Rough figures, taken from calculations and perturbed at random.

When RuZn3/AlGaN2(000-1) (remark: this method failed its lab check) is treated with approximate r2SCAN with HSE06 band edges, the n-type SBH is about 2.50 eV.
The n-type SBH obtained with approximate r2SCAN with HSE06 band edges for Pd3Pb/Si(110) (remark: this method failed its lab check) is 0.63 eV.
This section concerns Ta2C on Si(001) (remark: this method failed its lab check), whose n-type SBH in approximate r2SCAN with HSE06 band edges is about 0.56 eV.
The approximate r2SCAN with HSE06 band edges number for the n-type SBH of NbNi3/6H-SiC(0001) (remark: this method failed its lab check) is 1.65 eV.
For the n-type SBH of HfZn2/ZnO(000-1) (remark: this method failed its lab check), approximate r2SCAN with HSE06 band edges yields about -0.29 eV.
Result for MnTe(10-10) with a LaPd3(100) overlayer (remark: this method failed a lab check: a barrier's change between two metals on one substrate), approximate r2SCAN+rVV10 with HSE06 band edges level, n-type SBH: about 0.6 eV.
Modelling single-layer phosphorene on a W(111) electrode (remark: the sheet didn't stay whole; this method failed a lab check: a barrier's change between two contacts, against spectra) with approximate r2SCAN+rVV10 with HSE06 band edges, one finds that the n-type SBH is 0.35 eV.
If you need the n-type SBH for Lu/CdTe(001) (remark: this method failed a lab check: a barrier's change between two contacts on one III–V crystal; this method failed a lab check: a barrier's change between two nitrides or other such compounds on Si or Ge), approximate r2SCAN with HSE06 band edges gives 0.03 eV.
For a Ce(111) coating on LiYF4(112), the approximate r2SCAN+rVV10 with HSE06 band edges n-type SBH is about 2.17 eV.
For GaTe(20-1) with a NiSi(011) overlayer (remark: this method failed a lab check: a barrier's change between two metals on one substrate), approximate r2SCAN+rVV10 with HSE06 band edges gives the n-type SBH as about 0.52 eV.
Estimated conduction band lineup (insulator measured from the semiconductor) for amorphous Tm0.6Ga0.4O1.5 deposited on InGaAs2 (remark: a learned potential made the glass; this method failed its lab check; 4f levels left out) (approximate r2SCAN with hybrid band edges): about 2.19 eV.
The entry for PdGa5 on GaN(000-1) (remark: this method failed its lab check) records the approximate r2SCAN with HSE06 band edges n-type SBH as 1.1 eV.
